Ni on Si's site in Si2(CN2)N2 (P2/m) was studied in ML-r2SCAN with HSE06 band edges (remark: further charges may be stable), where its transition level above valence band (0/-1) equals 1.5 eV.
Within ML-r2SCAN+rVV10 with HSE06 band edges, Ag vacancy in Ag2SnS2Se (Cmc21) (remark: further charges may be stable) is found to have a transition level above valence band (0/-1) of 0.1 eV.
An Au self-interstitial in K2Np2GaAu2S8 (P31m) was studied in ML-r2SCAN with HSE06 band edges (remark: further charges may be stable), where its transition level above valence band (0/-1) equals 1.5 eV.
Within ML-DD-RSH-CAM, Cu on Mg's site in Cu2MgSnTe4 (I-42m) (remark: further charges may be stable) is found to have a transition level above valence band (0/-1) of 0.1 eV.
Within ML-r2SCAN with HSE06 band edges, Al on Sn's site in RbSn2(AsO4)3 (R-3) (remark: further charges may be stable) is found to have a transition level above valence band (0/-1) of 1.8 eV.
Be at the B position in K3BAs2 (C2/c) was studied in ML-r2SCAN+rVV10 with HSE06 band edges (remark: further charges may be stable), where its transition level above valence band (0/-1) equals 0.8 eV.
Fe at the Mg position in BaMg8Si12Ge2P16 (P-3m1) was studied in ML-HSE06 (remark: further charges may be stable), where its transition level above valence band (0/-1) equals 1.0 eV.
Within ML-r2SCAN with HSE06 band edges, Li at the Zn position in Zn8OSe7 (F-43m) (remark: further charges may be stable) is found to have a transition level above valence band (0/-1) of 0.2 eV.
N at the O position in ZnSc2O4 spinel was studied in ML-HSE06 (remark: further charges may be stable), where its transition level above valence band (0/-1) equals 2.1 eV.
N at the Se position in SrLa3SbSe4 (Pnma) was studied in ML-r2SCAN+rVV10 with HSE06 band edges (remark: further charges may be stable), where its transition level above valence band (0/-1) equals 0.0 eV.
N at the O position in MgMoTeO6 (P21212) was studied in ML-r2SCAN+rVV10 with HSE06 band edges (remark: further charges may be stable), where its transition level above valence band (0/-1) equals 1.3 eV.
A Sb vacancy in ordered In0.25Al0.75Sb (I-42m) was studied in ML-r2SCAN with HSE06 band edges (remark: further charges may be stable), where its transition level above valence band (0/-1) equals 0.7 eV.
Within ML-HSE06, Ga at the Se position in strontium molybdenum selenide (Sr5Mo2Se7) (P-1) (remark: further charges may be stable) is found to have a transition level above valence band (0/-1) of 1.1 eV.
Within ML-r2SCAN with HSE06 band edges, an Ag vacancy in Ag2GaBSe4 (I-4) (remark: further charges may be stable) is found to have a transition level above valence band (0/-1) of 0.0 eV.
An In vacancy in indium gallium nitride (InGa2N3) (Cmc21) was studied in ML-HSE06 (remark: further charges may be stable), where its transition level above valence band (0/-1) equals 1.3 eV.
Within ML-DD-RSH-CAM, Mg at the Ga position in GaBP2 (R3m) (remark: further charges may be stable) is found to have a transition level above valence band (0/-1) of 0.0 eV.